ML estimates for known or invented materials (not calculations).

Q: What does ML-DFT-r2SCAN give for the (150) surface of TiMoBPd [Cmcm]?
A: The work function is 4.5 eV.

Task: estimate the ML-DFT-r2SCAN result for the (101) surface of YMgPd [Pnma].
Answer: work function 3.2 eV

Q: What does ML-DFT-r2SCAN give for a (11-20)-oriented surface of Zn3Pd [P6_3/mmc]?
A: The work function is 4.4 eV.

Task: estimate the ML-DFT-r2SCAN result for the (110) surface of YbNb2Pd3 [P4/mmm].
Answer: work function 3.9 eV